Estimated by a model fitted to DFT

| Crystal | Space group | Case | Functional | Remark | Result |
|---|---|---|---|---|---|
| silicon | - | nearest-neighbour pair of As substituting for Si and one Li atom in an interstitial position | ML-estimated HSE06 | - | binding energy (positive if they attract) (between neutral defects) 0.04 eV |
| monoclinic HfO2 | - | nearest-neighbour configuration of the V_O defect and one P atom in place of a host O atom | ML-estimated HSE06 | - | equilibrium binding energy at the host's own trapped hole's level -3.45 eV |
| 3C-SiC | - | nearest-neighbor pair of substitutional S on the C sublattice and S substituting for C | estimated HSE06 | - | complex binding energy for total charge +3 -1.3 eV |
| α-Al2O3 | - | F_O-Li_Al complex | surrogate HSE06 | shallow levels aren't counted | +2/+1 ionization level above the VBM 0.31 eV |
| zinc-blende InP | - | silicon substituting for indium next to a fluorine atom at an interstitial site | ML-predicted HSE06 | shallow levels aren't counted | position of the +2/0 level above the VBM 0.08 eV |
| β-Si3N4 | P63/m | single C atom replacing N as a nearest neighbour of the Ta_Si substitutional defect | surrogate HSE06 | - | binding energy of the pair in charge state +2 -0.88 eV |
| wurtzite AlN | - | B on Al's site next to Na on Al's site | surrogate HSE06 | - | binding energy with pair and constituents neutral 0.9 eV |